{"formula": "Bi₃Te₂Rh₅O₁₆", "sg": "P1̄, #2", "case": "point defect V_Rh, at the chemical potential limit most favorable to the defect", "xc": "ML-r2SCAN with HSE06 band edges", "remark": "further charges may be stable", "formation energy for E_F in the middle of the band gap [eV]": 1.03}
{"formula": "cubic Al(110) contact on orthorhombic MgTe₂O₅(001)", "xc": "ML-r2SCAN+rVV10 with HSE06 band edges", "remark": "this method failed a lab check", "n-SBH [eV]": 1.48}
{"formula": "TiNi₂Ga deposited on 4H-SiC(0001̄)", "xc": "ML-r2SCAN", "interface energy per unit area [J/m2]": 1.66}
{"formula": "NaZr₂O₄(OH) (2L)", "xc": "ML-r2SCAN+rVV10", "remark": "this method failed a lab check", "work of separation [J/m2]": 0.487}
{"formula": "glassy Ge–As–Te–S (10 at.% Ge, 10 at.% As, 16 at.% Te and 64 at.% S)", "xc": "an ML model of a learned potential", "density ρ [g/cm^3]": 3.16}
{"formula": "CdIn2Ga2P4S", "sg": "P-1", "case": "(011) surface", "xc": "ML-r2SCAN", "E_surf [J/m2]": 0.68}
{"formula": "Li₃TaSe₄", "sg": "P4₂nm, #102", "xc": "ML-HSEsol", "ε_s": 5.83}
{"formula": "glassy Al-Si-Y-O-N (cation ratio Al:Si:Y = 48:33:19, N/(N+O) = 0.32)", "xc": "ML-r2SCAN", "remark": "a learned potential made the glass", "zero-frequency dielectric constant": 10.3}